# Approximate values from a learned model for materials that may not exist

formula, space group, case, functional, remark, result
"film of bcc Ta(110) on L12 NbRh₃(100), coincidence cell 2", -, -, ML-r²SCAN+rVV10, this method failed a lab check, work of separation per unit area 5.84 J/m2
Ti4Mn2CN, P-3m1, (01-12) surface, an ML model of the study of adsorption in HSE06+D4 (starting from r²SCAN's structures), -, adsorption energy of sulfur from HSE06 with the D4 dispersion correction -3.55 eV
film of monoclinic Sr₂Ru₃O₁₀(10-1) on hexagonal BeO(11-20), -, -, ML-r²SCAN+rVV10, this method failed a lab check, work of separation per unit area 0.98 J/m2
calcium niobium nitride Ca₃NbN₃, No. 63, -, ML-r2SCAN meta-GGA, -, static dielectric constant 19.3
Mo(111) contact to h-BN monolayer, -, -, ML-r²SCAN+rVV10 with HSE06 band edges, this method failed a lab check, electron barrier height 1.89 eV
trigonal GeO₂(10-10) on an orthorhombic Ba₂ZnSb₂(010) substrate, -, -, ML-r²SCAN+rVV10 with HSE06 band edges, -, valence band discontinuity ΔE_v (positive if higher in GeO₂) -4.04 eV
Rh-Pt-Al compound Rh₈Pt₆Al, No. 148, -, ML-r2SCAN meta-GGA, -, shear modulus of elasticity 100 GPa
calcium copper arsenide Ca₂Cu₃As₄, No. 72, -, ML-DFT-LDA, -, K_0 87 GPa
SrAl2As2O7, R-3c, -, ML-HSE06 hybrid DFT, -, estimated band-gap energy 5.68 eV
crystalline Ni₃Ag/amorphous ZrO₂ interface, -, -, ML-r2SCAN meta-GGA, a learned potential made the glass; this method failed a lab check, effective work function (EWF) 4.39 eV
lanthanum titanium oxide La₁₄Ti₁₂O₄₅, No. 149, -, ML-r²SCANh, -, ε_inf 5.01
Zr₃Cu₄Si₂/Ge(001) contact, -, -, ML-r²SCAN with HSE06 band edges, this method failed a lab check, electron barrier height 0.46 eV
GaSb/InAsP (P content 37.5%) interface on a (001) InAs₀.₅₆₂₅P₀.₄₃₇₅ substrate, -, -, ML-HSE06+SOC, this method failed a lab check, valence band discontinuity ΔE_v (positive if higher in GaSb) 0.82 eV
Zr2ZnN, R-3m, (01-15) surface, ML-r2SCAN meta-GGA, -, WF 3.45 eV
SrTiTa2O8, C2/m, -, ML-r2SCAN meta-GGA, -, static dielectric constant 25.9
Cd(0001) on CdF2(110) (fluorite structure), -, -, ML-r²SCAN+rVV10 with HSE06 band edges, -, electron barrier height 0.47 eV
InSb3O6, C2, (021) surface, ML-r2SCAN meta-GGA, -, surface energy γ 0.41 J/m2
magnesium tin arsenide MgSnAs₂, No. 122, -, ML-HSE06 with spin-orbit coupling, -, estimated band-gap energy 1.18 eV
yttrium gold silicide YAu₂Si₂, No. 139, "neutral V_Au center, gold chemical potential at its upper limit", ML-r2SCAN meta-GGA, -, ΔE_f 0.58 eV
strontium manganese oxide Sr₂MnO₄, No. 139, -, ML-r2SCAN meta-GGA, -, "lattice contribution to the thermal conductivity at 300 K (directional average, single isotope per element, r2SCAN + BTE) 10.1 W/m·K"
lithium yttrium telluride LiY₅Te₄, No. 74, -, ML-DFT (PBEsol), -, electrical resistivity at 300 K 60 μΩ-cm
W2MoSe2S4, P-6m2, -, ML-r²SCAN+rVV10, -, estimated band-gap energy 0.87 eV
CuBiP₂S₆, No. 2, N_S center, ML-r²SCAN+rVV10 with HSE06 band edges, further charges may be stable, acceptor ionization energy (−/0) 0.33 eV
film of zinc-blende BeTe(110) on rhombohedral CaPtF₆(11-20), -, -, ML-r²SCAN+rVV10, this method failed a lab check, work of separation per unit area 1.20 J/m2